Surrogate-model predictions

## magnesium (0001) (P6<sub>3</sub>/mmc)/niobium arsenide (103) (I4<sub>1</sub>md) interface
estimated r2SCAN+rVV10 results
work of interfacial separation: 1.61 J m-2

## copper vanadium selenide (110) (P-43m)/gallium antimonide (110) (F-43m) interface
estimated r2SCAN+rVV10 results
work of interfacial separation: 0.63 J m-2

## Ibam Ba2ZnBi2(010) on Fm-3m Rb2TeCl6(100)
estimated r2SCAN+rVV10 results
work of interfacial separation: 0.31 J m-2

## V<sub>3</sub>B<sub>2</sub> (100) (P4/mbm)/lanthanum yttrium oxide (001) (Pnma) interface
estimated r2SCAN+rVV10 results
remark: this method failed a lab check: work of separation
work of interfacial separation: 2.12 J m-2